Read every value below as a machine-learned estimate of what the stated method would give, not as a calculation or measurement. Some random noise has been added.

Within estimated r2SCAN+rVV10, the film-substrate work of separation (including relaxation, with the impurity remaining on the surface where it is more stable) for the Ru(0001)/IrSi(011) (MnP structure) interface after the addition of 8.3 N atoms per square nanometre (remark: this method has passed no lab check, and failed one on pairs that react) comes to 2.4 J/m².
Note that the estimated r2SCAN interfacial work of separation for Cu3Au(111) in contact with ZrO2(101) (tetragonal zirconia structure) across an interface containing F at an areal density of 5.9 nm^-2 (remark: not checked against measurements) is about 0.96 J/m².
With estimated r2SCAN, the relaxed separation energy per unit area for Ir(111) bonded to CaSnO3(001) (orthorhombic perovskite structure) with Mg at a dose of 1.1e15 cm^-2 in between (remark: not checked against measurements) is 2.9 J/m².
When Au(001) on aluminium diboride-type ScB2(10-11) with 4.3 atoms of O per square nanometre where the two meet (remark: this method has passed no lab check, and failed one on pairs that react) is treated with estimated r2SCAN+rVV10, the relaxed adhesion energy (work per area to split the interface, minimized over which surface keeps the impurity) is about 1.67 J/m².
Going by estimated r2SCAN, the separation energy per unit area (after relaxation, impurity kept on the side that minimizes the energy) for Ni(111)/TaN(001) (rock salt structure) with 12.5 atoms/nm² of F between film and substrate (remark: not checked against measurements) should be about 0.6 J/m2.
